# Learned estimates of DFT results for known or invented materials (not calculations)

When R-3c AlF3(10-14) on a P6_222 CrSi2(10-10) substrate is calculated with ML-r2SCAN+rVV10 with HSE06 band edges, the valence band lineup (film measured from the substrate) is -6.89 eV.

We ran ML-r2SCAN+rVV10 on Ca2SbCl (space group R-3m) and found that its estimated energy gap is 1.18 eV.

When amorphous Ti61Hf28Al11 oxynitride with 29% N is calculated with ML-r2SCAN+rVV10 (remark: a learned potential made the glass), the energy of formation from the elements is -2.87 eV per atom.

When B2 Mg2 Rh5 Zn1 (space group No. 162) is calculated with ML-r²SCAN, the bulk modulus is 185 GPa.

We ran ML-DD-RSH-CAM on a S-on-Cd antisite defect (S_Cd) in ordered Cd0.125Zn0.875S (space group No. 216) (remark: further charges may be stable) and found that its (0/-) CTL above the VBM is 2.52 eV.

When Pd(111) on Li2O(110) (antifluorite structure) is calculated with ML-r2SCAN+rVV10 with HSE06 band edges, the electron Schottky barrier is 4.14 eV.

When the interface between Ni3Sb and diamond(001) is calculated with ML-r2SCAN with HSE06 band edges (remark: this method failed a lab check), the electron Schottky barrier is 4.41 eV.

We ran ML-HSE06 + spin-orbit coupling on In0.3125Ga0.6875As0.4375Sb0.5625/In0.3125Al0.6875Sb on InAs(001) (remark: this method failed a lab check) and found that its conduction band lineup (second layer measured from the first layer) is 0.89 eV.

We ran ML-r2SCAN+rVV10 on glassy S37Sb33Se30 (remark: a learned potential made the glass) and found that its elastic modulus is 19.8 GPa.

When glassy Hf0.61W0.39O2.39 is calculated with ML-r2SCAN+rVV10 (remark: a learned potential made the glass), the energy of formation from the elements is -3.02 eV per atom.

When H1 I6 K2 La1 (space group No. 11) is calculated with an ML model of an optimally tuned hybrid with spin-orbit coupling, the estimated energy gap is 4.77 eV.

When the interface between Cr2AlC and GaAs(110) is calculated with ML-r²SCAN, the interface energy per unit area is 1.30 J/m^2.

When AgZn on InAlAs2(001) is calculated with ML-r²SCAN, the interface energy per unit area is 0.66 J/m^2.

When Mg1 Ni1 O7 P2 (space group No. 9) is calculated with ML-r2SCAN+U, the estimated energy gap is 4.25 eV.

We ran ML-r²SCAN on Dy on In2AsP(110) and found that its interface energy per unit area is -3.75 J/m^2.

We ran ML-r2SCAN+rVV10 on the interface between W(110) and TiSi2(010) (C54 structure) (remark: this method failed a lab check) and found that its work of separation is 4.47 J/m^2.

We ran ML-r²SCAN on In1 Mg4 Ni1 (space group No. 15) and found that its ΔE_f is -0.09 eV per atom.

We ran ML-PBEsol on Al2 Ba2 Te5 (space group No. 20) and found that its bulk modulus is 26.3 GPa.

We ran ML-HSE06 on Am1 Ca2 Ga1 O5 (space group No. 36) and found that its estimated energy gap is 2.88 eV.

We ran ML-r²SCAN on Ag1 In4 Zn1 (space group No. 123) and found that its ΔE_f is -0.02 eV per atom.

We ran ML-r2SCAN+D4 on B1 Cs3 Mg2 (space group No. 63) and found that its estimated energy gap is 0.00 eV.

We ran ML-r2SCAN+rVV10 on RbNaH2O2 (space group P21/m) and found that its ΔE_f is -1.45 eV per atom.

We ran ML-r²SCAN on Co3 Mg4 Sc4 Y2 Zn2 (space group No. 129) and found that its ħω_p is 2.67 eV.

When P6_3/mmc Co(0001) on an I4/mmm Cs2HgO2(101) substrate is calculated with ML-r2SCAN+rVV10 (remark: this method failed a lab check), the work of separation is 0.43 J/m^2.